A fitted model's guesses for real and hypothetical materials (not first-principles results)

- K₃Na₃Cu₂B₆O₁₄ (space group No. 143): ML-DFT-r2SCAN estimated band gap 1.5 eV
- CeMg₅Sn₂H₂Se₃Cl₉ (space group No. 5): ML-r2SCAN+rVV10 formation energy -1.7 eV per atom
- wurtzite-stannite Cu₂MgSiSe₄, migration of the Cu vacancy, ion charge: 1, path: the easiest: ML-HSE06 on a learned potential's paths migration energy barrier 0.8 eV
- calcium monosulfide (space group No. 221), (100)-oriented surface, from the bulk band edges: ML-DFT-HSE06 valence band maximum below the vacuum level 5.8 eV
- C₂H₁₀Ti₂N₂O₈S₂ (space group No. 15): ML-r2SCAN+rVV10 (remark: without LO-TO splitting) highest optical phonon frequency at Γ 3482 cm^-1
- magnesium metaborate (space group No. 148): ML-DFT-HSE06 estimated band gap 8.2 eV
- RbHgF₃(100) (Pm3̄m) on Al₂O₃(011̄2) (R3̄c): ML-r2SCAN+rVV10 with HSE06 band edges valence band offset of the film with respect to the substrate 0.0 eV
- ScB₁₂(111) (Fm3̄m)/LaRh(010) (Cmcm) stack: ML-r2SCAN+rVV10 (remark: this method failed a lab check) interface separation energy 3.4 J m-2